Neural-network predictions for materials that may not exist (not first-principles results).

NiPtF6 in P-31c was studied in ML-HSE06 hybrid DFT, where its estimated band gap equals 4.2 eV.
Within ML-r²SCAN+rVV10 with HSE06 band edges, a F substitutional on O in nickel dioxide (NiO2) in P-3m1, trigonal (remark: further charges may be stable) is found to have a (1+/0) charge transition level above the VBM of 1.3 eV.
Os2Ge3 in Pbcn was studied in ML-r2SCAN meta-GGA, where its hole effective mass equals 0.4 mₑ.
The (001) surface of Sc3ZrN3 in Cm was studied in ML-r2SCAN meta-GGA, where its surface energy equals 1.9 J/m2.
Mg5Cs3As11 in Pm, monoclinic was studied in ML-HSE06+SOC, where its hole effective mass equals 1.0 mₑ.
the TiO2-terminated BaTiO3(001) (cubic perovskite structure)–Ni(111) interface was studied in ML-r²SCAN+rVV10 with HSE06 band edges, where its electron Schottky barrier equals 0.1 eV.
Within ML-r²SCAN+rVV10, a neutral Sb vacancy in ScSbSe3 in P2_1/m, monoclinic (Sb-rich) is found to have a ΔE_f of 1.4 eV.
TiSi on c-BN(110) was studied in ML-r²SCAN with HSE06 band edges (remark: this method failed a lab check), where its electron Schottky barrier equals 3.2 eV.
Zr vacancy migration in Zr3CBi in Cmcm, orthorhombic (path: the easiest) was studied in ML-r²SCAN on a learned potential's paths, where its diffusion barrier equals 2.2 eV.
Within ML-r²SCAN+U, InMn2CsRb3F11 in Fmmm, orthorhombic is found to have an estimated band gap of 2.9 eV.
An Al substitutional on Ge in HgAg4Ge2S7 in Cc, monoclinic was studied in ML-r²SCAN with HSE06 band edges (remark: further charges may be stable), where its (1+/0) charge transition level above the VBM equals 0.1 eV.
Within ML-r²SCAN+rVV10 with HSE06 band edges, 1L-WSSe (Se side down) supported on Zr(0001) (remark: this method failed a lab check) is found to have an electron Schottky barrier of 0.7 eV.